Properties predicted by machine learning for possibly hypothetical materials (not calculations):

1. Ta(110)/Si-terminated La2SiO5(010) interface: ML-r2SCAN+rVV10 with HSE06 band edges n-type SBH 1.7 eV
2. indium(III) phosphide (space group F-43m), Zn incorporated on the In sublattice: ML-r2SCAN+rVV10 with HSE06 band edges (remark: further charges may be stable) ε(0/−) − Ev 0.0 eV
3. crystalline YVN2/HfO2 interface: ML-r2SCAN meta-GGA (remark: a learned potential made the glass; this method failed a lab check) effective work function (EWF) 3.6 eV
4. barium indium oxide (space group P2_1/c), O self-interstitial: ML-r2SCAN with HSE06 band edges (remark: further charges may be stable) ε(0/−) − Ev 1.4 eV
5. Nb10BeO15 (space group Cmce): ML-HSE06 hybrid DFT optical permittivity ε_opt 8
6. AgBa8 (100) (space group I4/mmm): an ML model of the study of adsorption in HSE06 (starting from r2SCAN's structures) HSE06 adsorption energy of O -2.6 eV
7. La13AgGe6Pd3 (space group I4/mmm): ML-r2SCAN meta-GGA ωp 1.6 eV
8. Cd2TeGeP4 (space group I-4), P vacancy: ML-HSE06 hybrid DFT (remark: further charges may be stable) ε(0/−) − Ev 0.7 eV
9. fcc Al(111) contact on cubic GaP(110): ML-r2SCAN+rVV10 with HSE06 band edges (remark: this method failed a lab check) n-type SBH 1.2 eV
10. In2AgCsBr8 (space group P-3): ML-r2SCAN+rVV10 estimated band gap 2.3 eV
11. InAl2Mg2Sr4H21 (100) (space group P2_1/m): ML-r2SCAN meta-GGA valence band maximum below the vacuum level 5.6 eV
12. Ag8Rh2Ni3 (space group Cmmm): ML-r2SCAN meta-GGA ωp 4.2 eV